Rough figures, taken from calculations and perturbed at random.

The predicted E_bind (energy cost of separating the pair) for neutral pair from neutral constituents for In on Zn's site next to Mg on Zn's site in wurtzite ZnO (P63mc), using approximate HSE06 hybrid DFT, is 0.10 eV.
According to approximate HSE06 hybrid DFT, the E_bind (energy cost of separating the pair) for neutral pair from neutral constituents for the Si–vacancy complex (Si_Ge–Vac_Ge) in rutile germania (remark: the host may rearrange around Si_Ge–v_Ge(0); Si_Ge–v_Ge can rearrange into a lower defect; v_Ge(0) can rearrange into a lower defect; the host may rearrange around v_Ge(0); v_Ge can rearrange into a lower defect) equals 0.1 eV.
In this work, the E_bind (energy cost of separating the pair) for neutral pair from neutral constituents for Cl on O's site next to Sn on Ga's site in beta-Ga2O3 (C2/m) at the approximate HSE06 hybrid DFT level is about -1.1 eV.
For Si on Al's site next to Zn on Al's site in wurtzite AlN (P63mc), the approximate HSE06 hybrid DFT E_bind (energy cost of separating the pair) for neutral pair from neutral constituents is about 5.71 eV.
In this work, the E_bind (energy cost of separating the pair) for neutral pair from neutral constituents for Ge on Ga's site next to a vacancy of N in wurtzite GaN (P63mc) at the approximate HSE06 hybrid DFT level is about 1.1 eV.
In the approximate HSE06 hybrid DFT description of the Si–vacancy complex (Si_Zn–Vac_Zn) in wurtzite zinc(II) oxide, the E_bind (energy cost of separating the pair) for neutral pair from neutral constituents is 5.4 eV.
The approximate HSE06 hybrid DFT value of the E_bind (energy cost of separating the pair) for neutral pair from neutral constituents for Ca on Al's site next to a vacancy of Al in wurtzite AlN (P63mc) (remark: the host may rearrange around Ca_Al–v_Al(0); Ca_Al–v_Al can rearrange into a lower defect; v_Al can rearrange into a lower defect) is 1.5 eV.
The approximate HSE06 hybrid DFT data give the E_bind (energy cost of separating the pair) for neutral pair from neutral constituents for the Al–Sn complex (Al_Si–Sn_Si) in quartz (silicon dioxide) (No. 154) as 0.34 eV.
Q: What is the approximate HSE06 hybrid DFT E_bind (energy cost of separating the pair) for neutral pair from neutral constituents for the Y–Y complex (Y_Hf–Y_Hf) in ferroelectric orthorhombic hafnia? A: about -0.36 eV.
For reference, the approximate HSE06 hybrid DFT E_bind (energy cost of separating the pair) for neutral pair from neutral constituents for the Zn–vacancy complex (Zn_Al–Vac_Al) in wurtzite aluminum nitride (remark: Zn_Al–v_Al can rearrange into a lower defect; v_Al can rearrange into a lower defect) is 0.3 eV.
